# Estimates from a network trained on simulations

amorphous Lu0.45Ta0.37Al0.18Ox was studied in ML-r²SCAN with HSE06's shift (remark: a learned potential made the glass; this method failed a lab check), where its predicted Tauc gap equals 5.00 eV.
Cmcm BaZnOS(010) on P-3m1 Ce2N2Se(01-11) was studied in ML-r²SCAN+rVV10 with HSE06 band edges, where its valence offset (film less substrate) equals -1.08 eV.
Ba3MgTa2O9 [P-3m1] was studied in ML-DFT (r2SCAN), where its mean lattice thermal conductivity with one isotope of each element at 300 K by the Boltzmann equation in r2SCAN equals 6.4 W/(m K).
Zr3GeTe [R-3m] was studied in ML-DFT (r2SCAN), where its energy of formation equals -0.86 eV per atom.
PbTi7Si16O48 [P2] was studied in ML-r²SCANh, where its energy of formation equals -3.02 eV per atom.
Within ML-r²SCAN+rVV10, TaNb10Fe [C2/m] is found to have a shear modulus of 39.0 GPa.
KMgTl2BTe2Se3 [P21/m] was studied in ML-r²SCAN+rVV10, where its hole mass equals 0.57 m_e.
Within ML-r²SCAN with HSE06 band edges, interstitial zirconium in SrZrO3 [R-3c] (remark: further charges may be stable) is found to have a transition level above valence band (0/-1) of 4.80 eV.
Within ML-DFT (r2SCAN), crystalline Mo3Mg/amorphous HfSiO4, with 7 interfacial O atoms per nm² (remark: a learned potential made the glass) is found to have a unrelaxed work of separation of 1.94 J/m².
Hg0.375Cd0.125Mg0.5Te/Hg0.375Cd0.625S0.25Te0.75 on CdTe(001) was studied in ML-HSE06+SOC (remark: this method failed a lab check), where its electron barrier from the first layer into the second equals -0.62 eV.
Within ML-DFT (r2SCAN), the dilute limit of Sb doping in Mg [Fm-3m] is found to have a heat of solution from its element of -0.45 eV.
bilayer La2AsBr2 was studied in ML-r²SCAN+rVV10 (remark: this method failed a lab check), where its work of separation equals 0.203 J/m².
Pnma NdRhO3(001) on Pnnm RuAs2(001) was studied in ML-r²SCAN+rVV10 (remark: this method failed a lab check), where its work of separation equals 2.30 J/m².
Within ML-DFT (r2SCAN), the (100) surface of Sc6RhO26Zn3 [P-4m2] is found to have a surface energy of 0.63 J/m².
the MoCu2Se4 bilayer was studied in ML-r²SCAN+rVV10 (remark: this method failed a lab check), where its work of separation equals 0.316 J/m².
Within ML-DFT (r2SCAN), AlVO4 [Pa-3] is found to have an electronic permittivity of 2.96.